The following values are all machine-learning estimates of the named functional's results, rather than calculations or measurements. Some random noise has been added.

Estimated r2SCAN+rVV10 | Ir(111) deposited over 0.22 ML of O on B-ended VB2(0001) (aluminium diboride structure) (remark: this method has passed no lab check, and failed one on pairs that react) | interfacial work of separation (both surfaces relaxed, impurity retained by the one that binds it more strongly) | 2.46 J/m²
With estimated HSE06, the complex binding energy (sum of the two neutral formation energies minus that of the neutral pair) for the nearest-neighbour pair of vanadium occupying one Ge site and an extra Al atom between lattice sites in SiGe (F-43m) is 2.1 eV.
Estimated r2SCAN+rVV10 puts the relaxed work of separation for an interface holding 3.6 O atoms per square nanometre between Pd(111) and Ti-ended TiB2(0001) (aluminium diboride structure) (remark: this method has passed no lab check, and failed one on pairs that react) at 3.7 J/m².
What does estimated r2SCAN give for the interface segregation energy (referenced to the dopant inside the semiconductor, negative if the best interface site attracts it) of an extra Ru atom between lattice sites at the interface between PtGe and Si(111) (remark: an idealized interface)? -2.2 eV.
